Surrogate-model predictions

* 4H-SiC, aluminum replacing a carbon atom next to arsenic replacing a silicon atom: surrogate HSE06 binding energy evaluated at mid-gap 1.18 eV
* rock-salt MgO, vacancy on the Mg site next to interstitial Fe: surrogate HSE06 binding energy of the -1 complex 2.01 eV
* corundum (Al2O3), nearest-neighbor pair of S replacing an O atom and a Mg atom occupying an Al site: ML-HSE06 binding energy for Mg_Al(+1) + S_O(+4) → Mg_Al–S_O(+5) 2.51 eV
* diamond, Hf_C substitution beside As substituting for C: ML-estimated HSE06 (remark: shallow levels aren't counted) ε(0/-1) above the valence band maximum 4.76 eV
* ZrO2, Si(O) diffusing via V(O), q = +2, monoclinic: ML-r2SCAN hopping barrier for long-range diffusion 2.48 eV
* h-BN (P63/mmc), C_B-Ta_B complex: ML-HSE06 (remark: shallow levels aren't counted) +3/+2 ionization level above the VBM 1.19 eV
* zinc-blende GaP (F-43m), Br on P's site next to Si on Ga's site: ML-estimated HSE06 (remark: shallow levels aren't counted) +1/-1 level relative to the VBM 2.11 eV
* bixbyite In2O3 (Ia-3), Ni_i interstitial beside Ti on the In site: surrogate HSE06 energy gain upon Ti_In(+1) + Ni_i(0) → Ti_In–Ni_i(+1) 0.19 eV
* wurtzite ZnO (P63mc), Sb on Zn's site next to Sn on Zn's site: ML-HSE06 (remark: shallow levels aren't counted) transition level above valence band (+5/+3) 0.84 eV
* zinc-blende CdTe (F-43m), Hf_Cd-Sr_Cd complex: ML-predicted HSE06 pair binding energy (Hf_Cd(+2) + Sr_Cd(0) → Hf_Cd–Sr_Cd(+2)) 0.08 eV
* polar orthorhombic HfO2, Nb at a Hf site beside Ag at a Hf site: surrogate HSE06 binding energy (positive if they attract) (Ag_Hf(-2) + Nb_Hf(+1) → Ag_Hf–Nb_Hf(-1)) 0.63 eV
* bulk 2H-WSe2, Cl on the Se sublattice directly beside a single F atom replacing Se: ML-estimated HSE06 binding energy of the neutral pair 0.77 eV
* germanium, +1 state of mobile interstitial Au: ML-estimated HSE06 activation energy for migration 0.18 eV
* zinc-blende ZnS (F-43m), Ga on Zn's site next to interstitial vanadium (V, which isn't a vacancy): ML-HSE06 Eb for (Ga(Zn)-vanadium(i))^• formed from Ga(Zn)^• + vanadium(i)^× (positive if bound) 0.4 eV
* beta-Si3N4, C dopant on a N site adjacent to the vanadium interstitial: ML-HSE06 hybrid DFT pairing energy (> 0 is attractive) for (C_N–vanadium_i)^{••} formed from C_N^{×} + vanadium_i^{••} 0.89 eV
* wurtzite BeO, In on interstitial sites [+3]: ML-estimated HSE06 diffusion barrier 1.7 eV
* LaAlO3 (R-3c), interstitial W diffusion, rhombohedral, charge +1: ML-estimated HSE06 long-range migration barrier 1.83 eV
* HfZrO4 (Pc), As_O-F_i complex, an ordered alloy: surrogate HSE06 binding energy (positive if they attract) (As_O(+5) + F_i(-1) → As_O–F_i(+4)) 2.12 eV
* SiO2 (P3221), Pd migration by the interstitial mechanism, α-quartz, charge +2: surrogate r2SCAN diffusion barrier 0.4 eV
* 2H-MoS2 (P63/mmc), complex of substitutional Ca on the Mo sublattice and Re replacing a Mo atom: ML-estimated HSE06 (remark: shallow levels aren't counted) 0/-1 level, VBM-referenced 0.21 eV
* zircon-type HfSiO4, Sb_Si-Zn_Hf pair: ML-predicted HSE06 neutral complex dissociation energy 5.3 eV
* cubic CaF2, Al_Ca-Ca_i complex: ML-HSE06 complex binding energy with E_F at mid-gap -0.3 eV
* TiO2, F_O–V_O complex with charge +3, anatase: ML-predicted HSE06 energy barrier for diffusion (excluding formation) 1.39 eV
* zinc-blende BAs, Hf-on-B substitution with substitutional Ge on the B site as its nearest neighbour: estimated HSE06 binding energy (positive if they attract) (Ge_B(+1) + Hf_B(+1) + e⁻ → Ge_B–Hf_B(+1)) -0.34 eV